{"compound": "Sb3AsS6", "space_group": "Pmc21", "system": "Sn on As's site", "method": "an ML model of the study of a defect (r2SCAN+rVV10, against HSE06's band edges)", "remark": "further charges may be stable", "ΔEf of the defect at midgap under optimal growth conditions for its formation [eV]": 0.29}
{"compound": "Zn8Se7S", "space_group": "F-43m", "system": "Li on Zn's site", "method": "an ML model of the study of a defect (r2SCAN, against HSE06's band edges)", "remark": "further charges may be stable", "ΔEf of the defect at midgap under optimal growth conditions for its formation [eV]": -0.11}